# Surrogate-model predictions for materials that may not exist

Im-3m K(110) on P63/mmc C(0001) by ML-r2SCAN+rVV10 (remark: this method failed a lab check) => work of separation per unit area 0.6 J/m2
F-43m YNiSb(110) on Pa-3 MgSe2(110) by ML-r2SCAN+rVV10 (remark: this method failed a lab check) => work of separation per unit area 1.9 J/m2
BaNiO3 (11-20) [P6_3/mmc]/InI (010) [Cmcm] stack by ML-r2SCAN+rVV10 (remark: this method failed a lab check) => work of separation per unit area 0.7 J/m2
Fm-3m Pd(100) on Fm-3m PbS(100) by ML-r2SCAN+rVV10 (remark: this method failed a lab check) => work of separation per unit area 2.0 J/m2
Sr2Nb2O7 (010) [Cmc2_1]/YNi2 (100) [Fd-3m] stack by ML-r2SCAN+rVV10 (remark: this method failed a lab check) => work of separation per unit area 2.0 J/m2
RuO2 (100) [P4_2/mnm]/CuAlO2 (01-12) [R-3m] stack by ML-r2SCAN+rVV10 (remark: this method failed a lab check) => work of separation per unit area 1.4 J/m2
TaAs (001) [I4_1md]/Re (0001) [P6_3/mmc] stack by ML-r2SCAN+rVV10 (remark: this method failed a lab check) => work of separation per unit area 5.4 J/m2
ZnRh2O4 (111) [Fd-3m]/PtS (110) [P4_2/mmc] stack by ML-r2SCAN+rVV10 (remark: this method failed a lab check) => work of separation per unit area 2.0 J/m2
Na2HgO2 (110) [I4/mmm]/InSb (110) [F-43m] stack by ML-r2SCAN+rVV10 (remark: this method failed a lab check) => work of separation per unit area 0.4 J/m2
P21/c Pb2O3(10-1) on P-4m2 InGaAs2(100) [zincblende (110)] by ML-r2SCAN+rVV10 (remark: this method failed a lab check) => work of separation per unit area 1.6 J/m2
Ag (110) [Fm-3m]/K2Pt (111) [Fm-3m] stack by ML-r2SCAN+rVV10 (remark: this method failed a lab check) => work of separation per unit area 1.0 J/m2
Li2CeP2 (0001) [P-3m1]/GaGeTe (0001) [R-3m] stack by ML-r2SCAN+rVV10 (remark: this method failed a lab check) => work of separation per unit area 0.3 J/m2
Te2O5 (001) [P2_1]/Lu2O3 (110) [Ia-3] stack by ML-r2SCAN+rVV10 (remark: this method failed a lab check) => work of separation per unit area 1.4 J/m2
KF (100) [Fm-3m]/CuGaS2 (110) [I-42d] stack, coincidence cell 2 by ML-r2SCAN+rVV10 (remark: this method failed a lab check) => work of separation per unit area 0.3 J/m2
CuPN2 (110) [I-42d]/Si (111) [Fd-3m] stack, coincidence cell 3 by ML-r2SCAN+rVV10 (remark: this method failed a lab check) => work of separation per unit area 2.5 J/m2
MoB (001) [I4_1/amd]/SrCaGe (001) [Pnma] stack by ML-r2SCAN+rVV10 (remark: this method failed a lab check) => work of separation per unit area 1.7 J/m2
PtP2 (110) [Pa-3]/GeSe (001) [Pnma] stack by ML-r2SCAN+rVV10 (remark: this method failed a lab check) => work of separation per unit area 1.1 J/m2
Sb (01-15) [R-3m]/SrNb4O6 (001) [P4/mmm] stack by ML-r2SCAN+rVV10 (remark: this method failed a lab check) => work of separation per unit area 0.8 J/m2
Ti (0001) [P6_3/mmc]/CaMg2N2 (0001) [P-3m1] stack, coincidence cell 2 by ML-r2SCAN+rVV10 (remark: this method failed a lab check) => work of separation per unit area 1.9 J/m2
P63/mcm Zr5Si3(0001) on P63/mmc Zr2N2S(0001) by ML-r2SCAN+rVV10 (remark: this method failed a lab check) => work of separation per unit area 2.6 J/m2
In2Se3 (10-10) [P6_1]/Bi2Se3O10 (11-1) [C2/c] stack by ML-r2SCAN+rVV10 (remark: this method failed a lab check) => work of separation per unit area 0.4 J/m2
ZrH2 (101) [I4/mmm]/CoSi2 (110) [Fm-3m] stack by ML-r2SCAN+rVV10 (remark: this method failed a lab check) => work of separation per unit area 2.8 J/m2
Pnnm FeSe2(010) on Pnma TiSi(210) by ML-r2SCAN+rVV10 (remark: this method failed a lab check) => work of separation per unit area 1.7 J/m2
Lu (10-11) [P6_3/mmc]/TiO2 (110) [P4_2/mnm] stack by ML-r2SCAN+rVV10 (remark: this method failed a lab check) => work of separation per unit area 3.8 J/m2